About these data: all values are estimated by a machine-learned model of the named method and are neither calculated nor measured. Some random noise has been added.

Surrogate DFT-r2SCAN relaxed work of adhesion for the Au(111)/Mo-terminated Mo$_3$Si(001) junction incorporating S at a coverage of 0.45 ML (remark: not checked against measurements): 0.3 J m-2.
The relaxed separation work for In(101) bonded to polar orthorhombic hafnia-structured HfO$_2$(100) with an amount of F equivalent to 1.00 ML in between (remark: this method failed a lab check: a work of adhesion's change between two substrates), according to surrogate r2SCAN+rVV10, is about 2.2 J m-2.
System: the Cu(001)/MgF$_2$(110) interface after the addition of H at 8.8 atoms per nm² (remark: not checked against measurements); functional: surrogate DFT-r2SCAN; work of separation: about 0.5 J m-2.
Method: surrogate DFT-r2SCAN; property: work of separation after relaxation; structure: the Pt(001)/Y$_2$Si$_2$O$_7$(110) interface after the addition of 8.8e14 S atoms per square centimetre (remark: not checked against measurements); value: about 0.2 J m-2.
With surrogate r2SCAN+rVV10, the relaxed work of separation for the Pd(111)-on-RuO$_2$(100) interface carrying F at a coverage of 0.80 ML (remark: this method has passed no lab check, and failed one on pairs that react) is 1.91 J m-2.
We report the surrogate DFT-r2SCAN relaxed separation work (lower of the values for leaving the impurity on the film or on the substrate) for the TiN(001)-on-Si$_2$N$_2$O(110) interface carrying 4.8e14 Cl atoms per square centimetre (remark: not checked against measurements) as 0.3 J m-2.
The surrogate DFT-r2SCAN data give the relaxed work of separation (impurity left on the energetically preferred surface) for an interface holding B at 7.8 atoms per nm² between K(110) and Ti-terminated Ti$_2$AlN(0001) (remark: not checked against measurements) as about 1.2 J m-2.
Surrogate DFT-r2SCAN relaxed adhesion energy (work per area to split the interface, minimized over which surface keeps the impurity) for the V(110)-on-Zr-terminated Zr$_2$SnC(0001) interface carrying Mn at a dose of 5.1e14 cm^-2 (remark: not checked against measurements): about 3.6 J m-2.
